Surrogate-model predictions

Q: What does ML-estimated r2SCAN+rVV10 give for Cd(0001) on TaN(10−10) (tungsten carbide structure) (remark: this method has passed no lab check, and failed one on pairs that react)?
A: The work of separation is 1 J/m².

Q: What does ML-estimated r2SCAN+rVV10 give for hexagonal MoSe<sub>2</sub> (0001) with a cubic Co<sub>2</sub>FeGa (100) overlayer (remark: this method failed a lab check: work of separation)?
A: The work of separation is 1.3 J/m².

Q: What does ML-estimated r2SCAN+rVV10 give for cubic YRh<sub>2</sub> (110) with a cubic FeRh (100) overlayer?
A: The work of separation is 4.3 J/m².

Task: estimate the ML-estimated r2SCAN+rVV10 result for P63/mmc Sr(0001) on P6/mmm VB2(10-12).
Answer: work of separation 2.4 J/m²

Q: What does ML-estimated r2SCAN+rVV10 give for Na (110) in contact with V-terminated A15-structured V<sub>3</sub>Si (111) (remark: this method has passed no lab check, and failed one on pairs that react)?
A: The work of separation is 1.3 J/m².

Task: estimate the ML-estimated r2SCAN+rVV10 result for cubic V (100) with a tetragonal NbP (001) overlayer.
Answer: work of separation 4.6 J/m²

Task: estimate the ML-estimated r2SCAN+rVV10 result for monoclinic Te<sub>2</sub>O<sub>5</sub> (100) with a hexagonal Ta<sub>3</sub>AlC<sub>2</sub> (0001) overlayer (remark: this method failed a lab check: work of separation).
Answer: work of separation 4.3 J/m²

Task: estimate the ML-estimated r2SCAN+rVV10 result for cubic Ni (100) with a tetragonal In (101) overlayer.
Answer: work of separation 3.1 J/m²